Learned estimates of DFT results for materials that may not exist

We ran ML-r2SCAN+rVV10 on a-Sn16.8Al12.1In7.7O63.4 (remark: a learned potential made the glass) and found that its Young's modulus is 135 GPa.
When amorphous germanium-tellurium-sulfur (16 at.% Ge, 59 at.% Te and 25 at.% S) is calculated with ML-r2SCAN+rVV10 (remark: a learned potential made the glass), the Young's modulus is 18.5 GPa.
When amorphous antimony-tellurium-sulfur (44 at.% Sb, 48 at.% Te and 8 at.% S) is calculated with ML-r2SCAN+rVV10 (remark: a learned potential made the glass), the Young's modulus is 20.7 GPa.
When a-Al30.4Sc9.6O60 is calculated with ML-r2SCAN+rVV10 (remark: a learned potential made the glass), the Young's modulus is 148 GPa.
When amorphous tantalum-germanium-boron (16 at.% Ta, 53 at.% Ge and 31 at.% B) is calculated with ML-r2SCAN (remark: a learned potential made the glass; the modulus is about 15% above a fully relaxed glass's), the Young's modulus is 112 GPa.
We ran ML-r2SCAN+rVV10 on amorphous antimony-boron-tellurium (37 at.% Sb, 37 at.% B and 26 at.% Te) (remark: a learned potential made the glass) and found that its Young's modulus is 43.0 GPa.
When amorphous Si77Fe14Hf9 oxide is calculated with ML-r2SCAN+rVV10 (remark: a learned potential made the glass), the Young's modulus is 67 GPa.
When non-crystalline Hf-B-O (cation ratio Hf:B = 78:22) is calculated with ML-r2SCAN+rVV10 (remark: a learned potential made the glass), the Young's modulus is 134 GPa.